## Ba2I3Cl [P-4m2]
ML-r2SCAN+rVV10 results
CBM effective mass: 0.60 m0

## 1L-MoSSe (S side down)/Au (110)
ML-r2SCAN+rVV10 results
ideal work of separation (unrelaxed): 0.83 J m-2

## HgTiTeO6 [C2/c]
ML-r2SCAN meta-GGA results
CBM effective mass: 0.60 m0

## Ge channel with an amorphous Si0.3Zr0.7O2 dielectric
ML-r2SCAN with hybrid band edges results
remark: a learned potential made the glass; this method failed a lab check
CBM of Zr0.7Si0.3O2 relative to Ge: 2.62 eV

## CdGa2Se4 [I41/amd]
ML-r2SCAN meta-GGA results
bulk modulus B0: 42.8 GPa

## 1L-h-BN/Ag (111)
ML-r2SCAN+rVV10 with HSE06 band edges results
remark: this method failed a lab check
barrier height ΦBn: 2.67 eV

## Sb2Se2Te(10-14) surface [R-3m], from the bulk band edges
ML-HSE06 hybrid DFT results
IP: 4.69 eV

## glassy Al0.5Zr0.34Ca0.16O1.59
ML-r2SCAN meta-GGA results
remark: a learned potential made the glass
static relative permittivity: 14.0

## glassy Hf0.65Y0.19Ti0.16O1.905
ML-r2SCAN+rVV10 results
remark: a learned potential made the glass
energy of formation ΔEf: -3.71 eV per atom

## LaBi3S8 [Cm], La on Bi's site
ML-DD-RSH-CAM results
remark: further charges may be stable
(0/+) thermodynamic transition level above the valence band edge: 0.22 eV

## glassy Ta0.55Al0.39Si0.06O2.08
ML-r2SCAN with HSE06's shift results
remark: a learned potential made the glass; this method failed a lab check
estimated Tauc band gap: 4.89 eV

## Ni2B on AlGaN2(10-10)
ML-r2SCAN with HSE06 band edges results
remark: this method failed a lab check
barrier height ΦBn: 1.79 eV

## glassy In0.91Sn0.05Ga0.04O1.52
ML-r2SCAN meta-GGA results
remark: a learned potential made the glass
static relative permittivity: 15.9

## AsBr4Cs [C2/m]
ML-r2SCAN and r2SCAN+rVV10 results
static dielectric constant κ: 11.2

## SrGa2O4 [P21/c], Ca on Ga's site
an ML model of the study of a defect (r2SCAN, against HSE06's band edges) results
remark: further charges may be stable
defect formation energy at mid-gap under the most favorable growth conditions: 1.88 eV

## glassy Se0.32S0.68
ML-r2SCAN+rVV10 results
remark: a learned potential made the glass
density: 2.74 g/cm^3